# Approximate values from a learned model (not calculations)

We ran ML-DFT (r2SCAN) on the (11-20) surface of Ru3IrSb9Te3 in R3 and found that its surface energy is 1.0 J/m2. When the (010) surface of BaLaMnSbO6 in Pc is calculated with ML-DFT (r2SCAN), the ionization energy is 4.5 eV. When the CdSe(10-10)/ErGa2 interface is calculated with ML-DFT (r2SCAN), the interface energy is -0.4 J/m². When tetragonal Ba3Y3Zn6GaCu2Ge7 in No. 134 is calculated with ML-r2SCAN, quasi-harmonic to first order, the mean linear thermal expansion at 300 K by r2SCAN is 16 10⁻⁶/K. When the Si(110)/FeGe interface, with segregated Zn is calculated with ML-r2SCAN with HSE06 band edges (remark: this method failed a lab check), the electron barrier is 0.5 eV. We ran ML-DFT (r2SCAN) on hexagonal AgBe4SbO7 in No. 186 and found that its mean electron mass is 0.5 m_e. We ran ML-DFT (r2SCAN) on a dilute Mo impurity in hexagonal La in No. 194 and found that its heat of solution from its element is 1.5 eV. When orthorhombic RbSc3O5 in No. 63 is calculated with ML-hybrid DFT (HSE06), the predicted band gap is 5.2 eV.